| Formula | Functional | Remark | Electron barrier [eV] |
|---|---|---|---|
| Rb<sub>2</sub>Se(111) with a NiSi<sub>2</sub>(111) overlayer | ML-r2SCAN+rVV10 with HSE06 band edges | this method failed a lab check | 1.74 |
| BAs(111)B with a HfSiS(001) overlayer | ML-r2SCAN+rVV10 with HSE06 band edges | this method failed a lab check | 1.50 |
| I4/mmm In(101) on Pnma BaH2(001), fit 4 | ML-r2SCAN+rVV10 with HSE06 band edges | this method failed a lab check | 1.39 |
| BiCuS<sub>2</sub>(001) with a Pd<sub>3</sub>Te<sub>2</sub>(010) overlayer | ML-r2SCAN+rVV10 with HSE06 band edges | this method failed a lab check | 0.12 |
| BaO<sub>2</sub>(110) with a tetragonal MoO<sub>2</sub>(101) overlayer | ML-r2SCAN+rVV10 with HSE06 band edges | this method failed a lab check | 1.09 |
| Fm-3m Al(110) on Fm-3m BaO(100), fit 2 | ML-r2SCAN+rVV10 with HSE06 band edges | this method failed a lab check | 0.14 |
| P4/mmm TiAl(001) on Pnma Sb2S3(100) | ML-r2SCAN+rVV10 with HSE06 band edges | this method failed a lab check | 0.79 |
| AlGaN<sub>2</sub>(010) [wurtzite (10-10)] with a Gd<sub>2</sub>BiO<sub>2</sub>(101) overlayer | ML-r2SCAN+rVV10 with HSE06 band edges | this method failed a lab check; 4f levels left out | 1.75 |
| Na<sub>2</sub>S(111) with a BaAg<sub>2</sub>(011) overlayer | ML-r2SCAN+rVV10 with HSE06 band edges | this method failed a lab check | 0.39 |
| InAs(110) with a hexagonal YSi<sub>2</sub>(10-11) overlayer | ML-r2SCAN+rVV10 with HSE06 band edges | this method failed a lab check | -0.40 |
| RaF<sub>2</sub>(111) with a Hf(10-10) overlayer | ML-r2SCAN+rVV10 with HSE06 band edges | this method failed a lab check | 1.43 |
| P63/mmc V2AlC(0001) on P21/c La2SiO5(010) | ML-r2SCAN+rVV10 with HSE06 band edges | this method failed a lab check | 1.87 |
| GaGeTe(0001) with a SrNb<sub>4</sub>O<sub>6</sub>(001) overlayer | ML-r2SCAN+rVV10 with HSE06 band edges | this method failed a lab check | 0.00 |
| ZrSiO<sub>4</sub>(110) with a PdSi(111) overlayer | ML-r2SCAN+rVV10 with HSE06 band edges | this method failed a lab check | 1.62 |
| PbSe(100) with a Sb(0001) overlayer | ML-r2SCAN+rVV10 with HSE06 band edges | this method failed a lab check | -0.06 |
| orthorhombic perovskite BaTiO<sub>3</sub>(100) with a Nb<sub>3</sub>B<sub>4</sub>(101) overlayer | ML-r2SCAN+rVV10 with HSE06 band edges | this method failed a lab check | 0.40 |
| P4/mmm Ba2Nb5O9(001) on Pmn21 Cu3PSe4(010) | ML-r2SCAN+rVV10 with HSE06 band edges | this method failed a lab check | 0.36 |
| RbGeI<sub>3</sub>(100) with a WN(10-10) overlayer, lattice match 3 | ML-r2SCAN+rVV10 with HSE06 band edges | this method failed a lab check | 0.68 |
| I4/mmm Y2BiO2(001) on Fm-3m ThO2(110) | ML-r2SCAN+rVV10 with HSE06 band edges | this method failed a lab check | 1.34 |
| SiSe<sub>2</sub>(100) with a Nb<sub>2</sub>GaC(0001) overlayer | ML-r2SCAN+rVV10 with HSE06 band edges | this method failed a lab check | 1.39 |
| InGaN<sub>2</sub>(100) [wurtzite (11-20)] with a RhTe(10-10) overlayer | ML-r2SCAN+rVV10 with HSE06 band edges | this method failed a lab check | 0.18 |
| NaI(100) with a NbAs<sub>2</sub>(001) overlayer | ML-r2SCAN+rVV10 with HSE06 band edges | this method failed a lab check | 1.43 |
| Cmcm TiSi2(010) on Pbam Bi2Al4O9(001) | ML-r2SCAN+rVV10 with HSE06 band edges | this method failed a lab check | 1.30 |
| AlPO<sub>4</sub>(10-10) with a Ni<sub>3</sub>Se<sub>2</sub>(01-12) overlayer, lattice match 2 | ML-r2SCAN+rVV10 with HSE06 band edges | this method failed a lab check | 1.61 |
| cubic Rb2PtCl6(100) contacted by full-Heusler Co2MnGe(110), lattice match 3 | ML-r2SCAN+rVV10 with HSE06 band edges | this method failed a lab check | 0.84 |
| monoclinic Sr<sub>2</sub>TiO<sub>4</sub>(10-1) with a hexagonal C(0001) overlayer | ML-r2SCAN+rVV10 with HSE06 band edges | this method failed a lab check | 3.73 |
| Cs<sub>2</sub>PtC<sub>2</sub>(10-10) with a hexagonal C(0001) overlayer | ML-r2SCAN+rVV10 with HSE06 band edges | this method failed a lab check | 1.63 |
| SrSnO<sub>3</sub>(010) with a TaSi<sub>2</sub>(10-10) overlayer | ML-r2SCAN+rVV10 with HSE06 band edges | this method failed a lab check | 0.16 |
| Immm Ti3B4(001) on P6222 NbGe2(10-10) | ML-r2SCAN+rVV10 with HSE06 band edges | this method failed a lab check | 0.59 |
| NdCuS<sub>2</sub>(001) with a TiTe<sub>2</sub>(0001) overlayer | ML-r2SCAN+rVV10 with HSE06 band edges | this method failed a lab check; 4f levels left out | 1.21 |
| MgPSe<sub>3</sub>(0001) with an AuZn(110) overlayer | ML-r2SCAN+rVV10 with HSE06 band edges | this method failed a lab check | 0.92 |
| cubic CsPbBr<sub>3</sub>(100) with a Pd(100) overlayer | ML-r2SCAN+rVV10 with HSE06 band edges | this method failed a lab check | 0.79 |